Surrogate-model predictions

When a BaNb7O9(001) [P4/mmm]/Au(110) [Fm-3m] junction is calculated with estimated r²SCAN+rVV10, the separation work is 1.39 J/m2.

When a Zr5Al3C(10-10) [P6_3/mcm]/VN(100) [Fm-3m] junction is calculated with estimated r²SCAN+rVV10, the separation work is 2.91 J/m2.

We ran estimated r²SCAN+rVV10 on Ir(111) on top of rock salt-type LiCl(110) (remark: this method failed a lab check: a work of adhesion's change between two substrates) and found that its ideal work of separation (W_sep) is 0.63 J/m2.

When Li(110) on top of CrB-type NbB(111) is calculated with estimated r²SCAN+rVV10 (remark: this method has passed no lab check, and failed one on pairs that react), the ideal work of separation (W_sep) is 2.16 J/m2.